Calculated results with some random noise added

{"compound": "alpha-quartz SiO2", "space_group": "P3221", "system": "S on O's site next to a vacancy of O", "method": "approximate HSE", "acceptor level (0/-1) above Ev [eV]": 7.92}
{"compound": "bixbyite indium sesquioxide", "space_group": "Ia-3", "system": "Mo-on-In substitution paired with a Hf-on-In substitution", "method": "approximate HSE", "remark": "Hf_In–Mo_In(+4) may not be converged", "transition level (+4/+3) above Ev [eV]": 1.18}
{"compound": "corundum (aluminium oxide)", "system": "Ca-on-Al substitution paired with a C-on-O substitution", "method": "approximate HSE", "remark": "the host may rearrange around C_O–Ca_Al(+2)", "double donor level (+2/+1) above Ev [eV]": 2.22}
{"compound": "GaN (gallium mononitride)", "system": "Fe-on-Ga substitution paired with a Be-on-Ga substitution", "method": "approximate HSE", "acceptor level (0/-1) above Ev [eV]": 0.75}